Machine-learning estimates, not calculations

Task: estimate the ML-predicted HSE06 result for Cl on C's site next to interstitial Cl in 3C-SiC (remark: shallow levels aren't counted).
Answer: transition level above valence band (+4/+2) 0.27 eV

Task: estimate the ML-HSE06 result for silver in place of one tungsten atom paired with an extra, interstitial hydrogen atom in 2H-WSe2 (P63/mmc) (remark: shallow levels aren't counted).
Answer: +1/0 level, VBM-referenced 0.01 eV

Q: What does ML-HSE06 give for F occupying one As site next to B on the Ga sublattice in zinc-blende GaAs?
A: The binding energy associated with B_Ga(0) + F_As(0) → B_Ga–F_As(0) is 0.47 eV.

Task: estimate the estimated HSE06 result for Ti on Ga's site next to interstitial C in monoclinic Ga2O3 (remark: shallow levels aren't counted).
Answer: transition level above valence band (+3/+2) 2.01 eV

Q: What does estimated HSE06 give for Ge on Si's site next to Se on O's site in α-quartz SiO2 (remark: shallow levels aren't counted)?
A: The CBM-referenced depth of ε(-1/-2) is 0.73 eV.

Task: estimate the surrogate HSE06 result for an interstitial N atom immediately neighbouring substitutional Sc on the Zr site in monoclinic ZrO2 (P21/c).
Answer: complex binding energy for total charge +1 0.79 eV

Q: What does surrogate HSE06 give for the 1NN complex of Mn at a site normally held by Ga with Be on the Ga sublattice in zinc-blende GaSb?
A: The binding energy for E_F pinned at mid-gap is -0.19 eV.

Task: estimate the estimated HSE06 result for aluminum replacing a boron atom paired with hafnium on the boron site in h-BN (P63/mmc).
Answer: reaction energy gain for Al_B(0) + Hf_B(0) → Al_B–Hf_B(0) 0.66 eV

Task: estimate the ML-estimated HSE06 result for a nearest-neighbor pair of a Zr atom occupying an In site and Mn at an In site in bixbyite In2O3.
Answer: binding energy when E_F lies at the conduction band's bottom 0.13 eV

Q: What does ML-predicted HSE06 give for a nearest-neighbor pair of a manganese interstitial and an indium atom occupying an aluminum site in cubic AlAs (remark: shallow levels aren't counted)?
A: The transition level above valence band (+2/+1) is 0.48 eV.

Q: What does estimated HSE06 give for a nitrogen interstitial beside barium in place of one hafnium atom in monoclinic HfO2 (P21/c)?
A: The binding energy at E_F = mid-gap is 0.84 eV.

Q: What does ML-predicted HSE06 give for the nearest-neighbour pair of one Na atom in place of a host Hf atom and substitutional Ge on the Zr site in HfZrO4 (Pc) (an ordered alloy) (remark: shallow levels aren't counted)?
A: The transition level above valence band (+1/0) is 0.8 eV.